Formula & Functional & Remark & Effective work function [eV] \\
\hline
largely disordered TiZr on amorphous ZrO2 with 2 O/nm² between them & ML-r2SCAN meta-GGA & a learned potential made the glass; this method failed a lab check & 3.54 \\
BaOs in contact with HfSiO4, interfacial oxygen 7 nm⁻² & ML-r2SCAN meta-GGA & a learned potential made the glass; this method failed a lab check & 3.63 \\